Output of a DFT surrogate (not first-principles results).

[ML-r2SCAN meta-GGA] crystalline Mg3Ta/a-ZrO2 gate stack (remark: a learned potential made the glass; this method failed a lab check): effective work function of the metal on the dielectric = 3.5 eV
[ML-r2SCAN+rVV10 with HSE06 band edges] antimony oxysulfide (Sb2OS2) (P-1), Li_{i}, in the growth that favours it most (remark: further charges may be stable): defect formation energy at mid-gap = 0.6 eV
[ML-r2SCAN+rVV10] Rb2La2CeS6 (C2/m): mh* = 2.5 m_0
[ML-r2SCAN+rVV10 with HSE06 band edges] 1L-MoTe2 in contact with 1T-TaSe2 (remark: this method failed a lab check): φBn = 1.1 eV